Machine-learning estimates, not calculations

{"formula": "Pa-3 CuS2(100) on Fm-3m SrS(100)", "xc": "ML-predicted r2SCAN+rVV10", "remark": "this method failed a lab check: work of separation", "ideal work of separation (W_sep) [J/m^2]": 0.59}
{"formula": "Hf3AlN(001)/PtSe2(0001)", "xc": "ML-predicted r2SCAN+rVV10", "ideal work of separation (W_sep) [J/m^2]": 1.94}
{"formula": "V(110) on Nb2C(01−11) (anti-CdI2 structure)", "xc": "ML-predicted r2SCAN+rVV10", "remark": "this method has passed no lab check, and failed one on pairs that react", "separation work [J/m^2]": 4.67}
{"formula": "Pm-3n Nb3Pt(111) on Im-3m Fe(111)", "xc": "ML-predicted r2SCAN+rVV10", "ideal work of separation (W_sep) [J/m^2]": 5.51}
{"formula": "cubic TaN(100)/NiF2(100)", "xc": "ML-predicted r2SCAN+rVV10", "remark": "this method failed a lab check: work of separation", "ideal work of separation (W_sep) [J/m^2]": 1.4}
{"formula": "P4/mbm Mo3B2(100) on P4/mbm Hf3Si2(111)", "xc": "ML-predicted r2SCAN+rVV10", "ideal work of separation (W_sep) [J/m^2]": 4.52}
{"formula": "Pnnm PtGe2(101) on Fm-3m CaSe(100)", "xc": "ML-predicted r2SCAN+rVV10", "remark": "this method failed a lab check: work of separation", "ideal work of separation (W_sep) [J/m^2]": 0.68}
{"formula": "HfSi2(021)/CsCl(110)", "xc": "ML-predicted r2SCAN+rVV10", "remark": "this method failed a lab check: work of separation", "ideal work of separation (W_sep) [J/m^2]": 0.32}
{"formula": "P63/mmc Ho(10-10) on Fm-3m ZrN(100)", "xc": "ML-predicted r2SCAN+rVV10", "ideal work of separation (W_sep) [J/m^2]": 2.34}
{"formula": "SrMg2Bi2(10-11)/cubic C(111)", "xc": "ML-predicted r2SCAN+rVV10", "ideal work of separation (W_sep) [J/m^2]": 1.48}
{"formula": "F-43m NiMnSb(100) on P6/mmm SrAg5(0001)", "xc": "ML-predicted r2SCAN+rVV10", "ideal work of separation (W_sep) [J/m^2]": 2.28}
{"formula": "Ag(100)/CaCrO4(101)", "xc": "ML-predicted r2SCAN+rVV10", "remark": "this method failed a lab check: work of separation", "ideal work of separation (W_sep) [J/m^2]": 0.64}